Properties predicted by machine learning for possibly hypothetical materials:

Crystal & Method & Remark & Result \\
\hline
cubic titanium nitride (100)/monoclinic zirconium trisulfide (001) contact & ML-r2SCAN+rVV10 with HSE06 band edges & this method failed a lab check & Schottky barrier height for electrons 0.28 eV \\
S-doped Au at 850 K & ML-r2SCAN & - & free energy of grain boundary segregation -0.64 eV \\